Surrogate-model predictions

- monoclinic HZO [Pc, #7], substitutional lithium impurity at the hafnium site paired with a substitutional bromine impurity at the oxygen site, ordered alloy structure: surrogate hybrid DFT (HSE06) complex binding energy (energy cost of separating the pair) for Br_O^+ + Li_Hf^0 ⇌ (Br_O-Li_Hf)^+ 2.12 eV
- anatase titania, vacant titanium site paired with a substitutional nickel impurity at the titanium site: surrogate hybrid DFT (HSE06) (remark: shallow levels aren't counted) trap level Et − Ev (0/−) 1.67 eV